formula	space group	case	method	result
YZnSn₃(110)	Cmmm, no. 65	-	ML-RPBE	adsorption energy of H by RPBE 0.05 eV
Y₃VS₆(01-12)	R-3, no. 148	-	an ML model of the study of adsorption in HSE06 (starting from r2SCAN's structures)	adsorption energy of H by HSE06 0.20 eV
AlGa₂As₃(010)	Cc, no. 9	-	ML-RPBE	adsorption energy of N by RPBE 1.28 eV
Ru₃Te₄(10-11)	R-3, no. 148	-	ML-r2SCAN	adsorption energy of O by r2SCAN 1.31 eV
Sr₅GeP₂(010)	Pna2₁, no. 33	-	ML-RPBE	adsorption energy of O by RPBE -1.51 eV
ScGe₃(111)	Pm-3m, no. 221	-	ML-RPBE	adsorption energy of H by RPBE 0.41 eV
Sr3Al2Ge3	Cmcm	(001) surface	an ML model of the study of adsorption in HSE06 (starting from r2SCAN's structures)	adsorption energy of OH by HSE06 -1.50 eV
SmCoGe(103)	Pnma, no. 62	-	ML-RPBE	adsorption energy of H by RPBE -0.79 eV
Zr₇Ti₆Co₃Ni(10-10)	P6₃mc, no. 186	-	an ML model of the study of adsorption in HSE06+D4 (starting from r2SCAN's structures)	adsorption energy of CO by HSE06+D4 -3.69 eV
Tm4SnSe3	I4/mmm	(100) surface	an ML model of the study of adsorption in HSE06+D4 (starting from r2SCAN's structures)	adsorption energy of CO by HSE06+D4 -0.91 eV
Ba₂Ni₂Ge(01-18)	R-3m, no. 166	-	ML-RPBE	adsorption energy of H by RPBE -0.55 eV
Sc₂MnZn₂Ge₅(001)	C2/m, no. 12	-	ML-RPBE	adsorption energy of C by RPBE 3.12 eV
LaP₆N₁₂H₄(100)	Aem2, no. 39	-	an ML model of the study of adsorption in HSE06 (starting from r2SCAN's structures)	adsorption energy of O by HSE06 -0.04 eV
ReTa₂Ge(110)	Cmmm, no. 65	-	ML-RPBE	adsorption energy of H by RPBE -0.68 eV
Ta₃TiSe₃(0001)	P-3, no. 147	-	ML-RPBE	adsorption energy of O by RPBE -0.69 eV
Sr3YN3	P63/m	(0001) surface	an ML model of the study of adsorption in HSE06+D4 (starting from r2SCAN+rVV10's structures)	adsorption energy of S by HSE06+D4 -1.96 eV